Rough figures, taken from calculations and perturbed at random

When the complex formed by N at the O position and La at the Hf position (N$_{\mathrm{O}}$–La$_{\mathrm{Hf}}$) in monoclinic hafnium dioxide (space group P2$_1$/c, No. 14) is calculated with approximate HSE06 (remark: La_Hf–N_O(+1) has rearranged away from the named sites; the host may rearrange around La_Hf–N_O(+1); La_Hf–N_O(0) has rearranged away from the named sites; the host may rearrange around La_Hf–N_O(0)), the (+/0) defect level below the bottom of the conduction band is 3.1 eV.